Neural-network predictions for materials that may not exist (not first-principles results)

With ML-r²SCAN, we obtain for Ba5Ir2 (space group Pma2) a ħω_p of 1.5 eV. With ML-r2SCAN+rVV10, we obtain for In2SnAs3 (space group Imm2) a ħω_p of 3.6 eV.